Surrogate-model predictions

MgS(100) covered by Ir2Si(100) | ML-estimated r2SCAN+rVV10 (remark: this method failed a lab check: work of separation) | work of separation 1.53 J m⁻²
Pm-3m YbHg(110) on R-3m B(11-20) | ML-estimated r2SCAN+rVV10 (remark: this method failed a lab check: work of separation) | work of separation 2.98 J m⁻²
Si(111) covered by VB2(10-11) | ML-estimated r2SCAN+rVV10 (remark: this method failed a lab check: work of separation) | work of separation 2.36 J m⁻²
P63/mmc Ti2GaN(0001) on Pm-3m MgPd(111) | ML-estimated r2SCAN+rVV10 | work of separation 3.65 J m⁻²
R-3m CuGaO2(01-12) on Ibam SiSe2(110) | ML-estimated r2SCAN+rVV10 | work of separation 0.41 J m⁻²
Pnnm CuSe2(101) on Immm Na2PtO2(010) | ML-estimated r2SCAN+rVV10 (remark: this method failed a lab check: work of separation) | work of separation 0.78 J m⁻²
HfIr3(100) covered by NbRh3(110) | ML-estimated r2SCAN+rVV10 | work of separation 5.88 J m⁻²
P63/mmc Hf(0001) on Pnma GdGaO3(001) | ML-estimated r2SCAN+rVV10 (remark: this method failed a lab check: work of separation) | work of separation 3.47 J m⁻²
Cr3C2(001) covered by Cr(110) | ML-estimated r2SCAN+rVV10 | work of separation 5.11 J m⁻²
SrTa2O6(100) covered by Cu3NbSe4(110) | ML-estimated r2SCAN+rVV10 | work of separation 0.99 J m⁻²
Sr3P4(010) covered by cubic ZnS(110) | ML-estimated r2SCAN+rVV10 | work of separation 0.9 J m⁻²
PbSb2O6(11-20) covered by Ag3Sn(100) | ML-estimated r2SCAN+rVV10 (remark: this method failed a lab check: work of separation) | work of separation 1.13 J m⁻²
P63/m Ti3Se4(10-10) on I4/mcm Pt3Ge(101) | ML-estimated r2SCAN+rVV10 | work of separation 1.97 J m⁻²
SrTiO3(100) covered by Cr3C2(100) | ML-estimated r2SCAN+rVV10 (remark: this method failed a lab check: work of separation) | work of separation 2.71 J m⁻²
film of Li(110) on NbN(001) | ML-estimated r2SCAN+rVV10 (remark: this method has passed no lab check, and failed one on pairs that react) | work of separation 1.68 J m⁻²
Ti3Al(0001) covered by Co2MnSi(211) | ML-estimated r2SCAN+rVV10 | work of separation 4.62 J m⁻²